Values estimated by a neural network for known or invented materials (not simulated directly).

| compound | theory | interfacial energy σ [J/m2] |
|---|---|---|
| diamond(111) contacted by Zr$_{5}$Si$_{3}$ | ML-r²SCAN | 3.19 |